Estimates for ideal, clean interfaces

compound; method; separation work [J/m^2]
γ′-Cu3Al(021)/tetragonal CuAu(110) junction; estimated r2SCAN+rVV10; 2.89
P63/mmc Tc(10-11) on P63mc MoN(11-20); estimated r2SCAN+rVV10; 4.86